Rough figures, taken from calculations and perturbed at random.

If you need the complex binding energy (isolated defects minus complex) for neutral defects for Li on Ga's site next to S on O's site in β-Ga2O3 (C2/m), approximate HSE06 hybrid DFT gives 2.43 eV.
Applied to a defect pair of a fluorine atom occupying an oxygen lattice site and a gallium atom occupying a magnesium lattice site in MgO (Fm-3m), approximate HSE06 hybrid DFT gives the complex binding energy (isolated defects minus complex) for neutral defects as about 2.89 eV.
Note on Ba on Hf's site next to Ba on Hf's site in monoclinic HfO2 (P21/c) (remark: the host may rearrange around Ba_Hf(0)): complex binding energy (isolated defects minus complex) for neutral defects with approximate HSE06 hybrid DFT is about 2.2 eV.
Approximate HSE06 hybrid DFT complex binding energy (isolated defects minus complex) for neutral defects for a defect pair of a titanium atom occupying a hafnium lattice site and an interstitial fluorine atom in monoclinic HfO2 (remark: the host may rearrange around Ti_Hf–F_i(0); Ti_Hf–F_i can rearrange into a lower defect; the host may rearrange around F_i(0); F_i can rearrange into a lower defect): about 0.5 eV.
In the case of Ge on C's site next to Mg on C's site in C (Fd-3m), the complex binding energy (isolated defects minus complex) for neutral defects from approximate HSE06 hybrid DFT is about 2.8 eV.
[approximate HSE06 hybrid DFT] The complex binding energy (isolated defects minus complex) for neutral defects for Sn on In's site next to a vacancy of Ga in InGaZnO4 (P2/m, an ordered alloy) (remark: the host may rearrange around v_Ga(0); v_Ga can rearrange into a lower defect) is 1.55 eV.
Checked the approximate HSE06 hybrid DFT complex binding energy (isolated defects minus complex) for neutral defects for F on O's site next to N on O's site in alpha-quartz GeO2 (P3121) (remark: F_O–N_O(0) has rearranged away from the named sites) and got 4.31 eV.
Going by approximate HSE06 hybrid DFT, the complex binding energy (isolated defects minus complex) for neutral defects for a defect pair of an aluminum atom occupying an indium lattice site and a gallium atom occupying an indium lattice site in cubic In2O3 should be about -0.1 eV.
For a system consisting of a defect pair of a fluorine atom occupying an oxygen lattice site and a molybdenum atom occupying an indium lattice site in bixbyite In2O3 (Ia-3), the approximate HSE06 hybrid DFT complex binding energy (isolated defects minus complex) for neutral defects is about -0.56 eV.
Note on a defect pair of a nitrogen atom occupying a phosphorus lattice site and a sulfur atom occupying a phosphorus lattice site in ZB InP: complex binding energy (isolated defects minus complex) for neutral defects with approximate HSE06 hybrid DFT is about 0.1 eV.
Here the complex binding energy (isolated defects minus complex) for neutral defects for a defect pair of a magnesium atom occupying a hafnium lattice site and a zirconium atom occupying a hafnium lattice site in o-HfO2 (Pca2_1) (remark: the host may rearrange around Mg_Hf(0)) is given by approximate HSE06 hybrid DFT as about 0.8 eV.
For the complex binding energy (isolated defects minus complex) for neutral defects for a defect pair of a magnesium atom occupying a zinc lattice site and a sodium atom occupying a zinc lattice site in wurtzite ZnO (remark: a level of Mg_Zn–Na_Zn(0) may be missing; a level of Na_Zn may be missing), the approximate HSE06 hybrid DFT value is 0.23 eV.
For a defect pair of a rhenium atom occupying a molybdenum lattice site and a molybdenum vacancy defect in 2H-MoS2 (P6_3/mmc) (remark: the donor level of Re_Mo is probably too deep), we find the approximate HSE06 hybrid DFT complex binding energy (isolated defects minus complex) for neutral defects to be 0.98 eV.
The short answer is that the approximate HSE06 hybrid DFT complex binding energy (isolated defects minus complex) for neutral defects for an oxygen divacancy in InGaZnO4 (P2/m, an ordered alloy) is 0.3 eV.
Density functional theory with approximate HSE06 hybrid DFT puts the complex binding energy (isolated defects minus complex) for neutral defects for a defect pair of an oxygen atom occupying a nitrogen lattice site and an oxygen atom occupying a nitrogen lattice site in cubic BN at 1.73 eV.
